Surrogate-model predictions

| Compound | Functional | Remark | Work of separation [J/m2] |
|---|---|---|---|
| W5Si3-type V₅Si₃(101)/tetragonal W₂B(211) | estimated r²SCAN+rVV10 | - | 4.98 |
| hexagonal WSe₂(0001)/P-AuBr(001) | estimated r²SCAN+rVV10 | - | 0.24 |
| hexagonal Sr(10-11)/orthorhombic ScSi(010) | estimated r²SCAN+rVV10 | - | 1.21 |
| cubic Laves phase LuIr₂(111)/orthorhombic Cu₃Ge(100) | estimated r²SCAN+rVV10 | - | 3.62 |
| face-centered cubic Th(100)/cubic LaMg(110) | estimated r²SCAN+rVV10 | - | 1.76 |
| P21/c As2Se3(010) on I-42d CuInTe2(110) | estimated r²SCAN+rVV10 | - | 0.33 |
| TiSi₂(010) (Cmcm)/hexagonal WC(11-20) | estimated r²SCAN+rVV10 | - | 4.3 |
| cubic YPd₃(110)/orthorhombic perovskite YScO₃(001) | estimated r²SCAN+rVV10 | this method failed a lab check: work of separation | 2.05 |
| CuAu(101)/B-ended aluminium diboride-structured ScB₂(0001) | estimated r²SCAN+rVV10 | this method has passed no lab check, and failed one on pairs that react | 3.4 |
| cubic Laves phase MgCu₂(111)/cubic InP(110) | estimated r²SCAN+rVV10 | this method failed a lab check: work of separation | 1.76 |
| face-centered cubic Ac(111)/orthorhombic Mo₂C(010) | estimated r²SCAN+rVV10 | - | 3.42 |
| face-centered cubic Pt(100)/monoclinic Ni₃Sn₄(20-1) | estimated r²SCAN+rVV10 | - | 3.62 |
| tetragonal SrWO₄(001)/cubic GaP(100) | estimated r²SCAN+rVV10 | - | 0.82 |
| α-GaF₃(0001)/β-BiF₃(101) | estimated r²SCAN+rVV10 | - | 0.62 |
| tetragonal AlInP₂(100) [zincblende (110)]/cubic CsCl(110) | estimated r²SCAN+rVV10 | - | 0.42 |
| B1 KF(100)/B3 AlSb(100) | estimated r²SCAN+rVV10 | - | 0.51 |
| orthorhombic Ba₂ZnBi₂(010)/orthorhombic Ag₂BaSnS₄(001) | estimated r²SCAN+rVV10 | - | 0.71 |
| Pmmn Cu3Ge(001) on R-3 ZnGeO3(0001) | estimated r²SCAN+rVV10 | this method failed a lab check: work of separation | 1.21 |
| orthorhombic Sb₂S₃(100)/cubic ZnSe(100) | estimated r²SCAN+rVV10 | - | 0.31 |
| Fe2P-type Pd₂Si(10-10)/hexagonal Be(10-11) | estimated r²SCAN+rVV10 | - | 3.27 |
| Cu3Au(111) on Ta2C(01−11) (anti-CdI2 structure) | estimated r²SCAN+rVV10 | this method has passed no lab check, and failed one on pairs that react | 3.13 |
| Na(110) on TaC(110) (rock salt structure) | estimated r²SCAN+rVV10 | this method has passed no lab check, and failed one on pairs that react | 1.83 |
| tetragonal NbRu(101)/orthorhombic Pt₂Ge₃(100) | estimated r²SCAN+rVV10 | - | 3.56 |
| hcp Er(10-10)/orthorhombic Hf₃AlN(021) | estimated r²SCAN+rVV10 | - | 3.2 |